Zr$_6$Ta$_2$NbC$_2$Mo$_7$ (#186) by ML-r2SCAN, quasi-harmonic to first order -> r2SCAN-calculated average linear thermal expansivity at room temperature 5.4 10⁻⁶/K
Ti$_2$Se (#58) by ML-DFT (r2SCAN) (remark: without LO-TO splitting) -> ω$_{max}$(Γ) 326 cm⁻¹
Mn$_2$RuNiGa$_4$ (#38) by ML-DFT (r2SCAN) -> formation enthalpy -0.30 eV/atom
ordered Ga$_{1.5}$In$_{0.5}$O$_3$ (#2) by ML-DFT (r2SCAN) -> static k value 10.5
SrSb$_2$F$_{12}$ (#2), vacancy-mediated F self-diffusion, ion charge: -1, path: the easiest by ML-r2SCAN+rVV10 on a learned potential's paths -> migration energy ΔE$_m$ 0.44 eV
NaPSe$_2$(0001) surface (#166) by ML-r2SCAN+rVV10 -> VBM depth below vacuum 3.93 eV
LiCuS (Pnma), Fe on Cu's site, in the growth that favours it most by ML-r2SCAN with HSE06 band edges (remark: further charges may be stable) -> energy of defect formation with the Fermi level at the gap centre 1.48 eV
Pt$_3$Sn(111)/PtTe$_2$ monolayer junction by ML-r2SCAN+rVV10 -> unrelaxed work of separation W$_{sep}$ 1.41 J/m^2
Sr$_3$TiV$_2$O$_9$ (#5), interstitial vanadium diffusion, ion charge: 2, path: the easiest by ML-HSE06 on a learned potential's paths -> migration energy ΔE$_m$ 1.04 eV
RuAs3O7 (Cmcm) by ML-r2SCAN+rVV10 -> formation enthalpy -1.11 eV/atom
Ca$_3$Ti$_2$Tl$_4$V$_2$Ir (#123) by ML-DFT (PBEsol) -> shear modulus 32.0 GPa
Dy$_2$Nb$_3$Ge$_4$ (#62) by ML-DFT (r2SCAN) -> formation enthalpy -0.82 eV/atom
Os(0001)/InSe monolayer junction by ML-r2SCAN+rVV10 with HSE06 band edges (remark: this method failed a lab check) -> barrier height Φ$_{Bn}$ 0.74 eV
amorphous Lu89La11 oxide by ML-r2SCAN+rVV10 (remark: a learned potential made the glass) -> Young's modulus 113 GPa
NaCaAs(001) surface (#129) by ML-DFT (r2SCAN) -> VBM depth below vacuum 2.93 eV
amorphous S$_{0.8}$Ge$_{0.11}$Sb$_{0.09}$ by an ML model of a learned potential -> ρ 2.60 g/cm3
WZn$_2$(0001) surface (#181) by ML-DFT (r2SCAN) -> work function 4.51 eV
BaAs$_2$O$_4$ (#12) by ML-hybrid DFT (HSE06) -> electronic contribution to the dielectric constant 3.32
junction between LaScO$_3$ and PbSnO$_3$, pseudomorphic on PbTiO$_3$(001) by an ML model of a dielectric-dependent hybrid + spin-orbit coupling (remark: this method failed a lab check) -> valence-band offset (LaScO$_3$ minus PbSnO$_3$) -0.48 eV
SrZn$_2$As$_2$ (#164) by ML-DFT (r2SCAN) -> electronic part of the relative permittivity at the r²SCAN level 10.9
K4CdAs2 (R-3m), Ba on K's site by ML-r2SCAN+rVV10 with HSE06 band edges (remark: further charges may be stable) -> (+/0) charge transition level above the VBM 1.23 eV
CaSnO3/BiGa0.25Sc0.75O3 on LSAT(001) by an ML model of a dielectric-dependent hybrid + spin-orbit coupling (remark: this method failed a lab check) -> conduction-band offset (BiGa$_{0.25}$Sc$_{0.75}$O$_3$ minus CaSnO$_3$) -0.05 eV
Ca$_3$Pd$_2$(10$\bar{1}$1) surface (#148) by an ML model of the study of adsorption in HSE06+D4 (starting from r2SCAN's structures) -> energy change on sulfur adsorption using the HSE06 hybrid functional with Grimme's D4 dispersion -2.78 eV
Y$_{10}$SnSe$_9$S$_2$ (#131) by ML-hybrid DFT (HSE06) -> predicted band gap 0.00 eV
amorphous Ta$_{0.67}$Ba$_{0.21}$Hf$_{0.12}$O$_{2.12}$ by ML-r2SCAN+rVV10 (remark: a learned potential made the glass) -> ρ 7.41 g/cm3
Ba5Si3O (P4/ncc) by ML-r2SCAN+rVV10 -> predicted band gap 0.04 eV
cubic Au(111)/cubic MgAl$_2$O$_4$(110) Schottky contact by ML-r2SCAN+rVV10 with HSE06 band edges (remark: this method failed a lab check) -> barrier height Φ$_{Bn}$ 3.91 eV
SrPtGa2 (Cmcm), (100) surface by ML-DFT (r2SCAN) -> work function 3.70 eV
VAu2 on ZnS(110) by ML-r2SCAN with HSE06 band edges (remark: this method failed a lab check) -> barrier height Φ$_{Bn}$ 1.53 eV
AgCuAl$_2$Te$_4$ (#82), O dopant on a Te site (O$_{Te}$) by ML-DD-RSH-CAM (remark: further charges may be stable) -> acceptor ionization energy (0/-) 1.48 eV
ordered ZnTe$_{0.5}$Se$_{0.5}$ (#115) by ML-r2SCAN+rVV10 -> formation enthalpy -0.66 eV/atom
BaLaAuSi$_3$(010) surface (#69) by ML-DFT (r2SCAN) -> surface energy per unit area 1.01 J/m^2